ML-r2SCAN predicts that Rh2Ni3Ca (P6/mmm) has a heat of formation of -0.10 eV atom⁻¹. ML-r2SCAN+rVV10 predicts that ZnSrOTe (Cmcm) has a heat of formation of -1.82 eV atom⁻¹. ML-r2SCAN gives CuY16Si31 (Fmm2) a heat of formation of -0.57 eV atom⁻¹. ML-HSE06 gives NaPaO3 (Pm-3m) a heat of formation of -3.16 eV atom⁻¹. ML-r2SCAN predicts that MgB2C (Amm2) has a heat of formation of -0.06 eV atom⁻¹. ML-HSEsol gives Sn3Ge3TeSe3S2 (C2/c) a heat of formation of -0.29 eV atom⁻¹. ML-r2SCAN predicts that Tl8Te3C3O18 (P21/c) has a heat of formation of -1.18 eV atom⁻¹. ML-r2SCAN gives Mo19Ba2Se57 (P-1) a heat of formation of -0.64 eV atom⁻¹.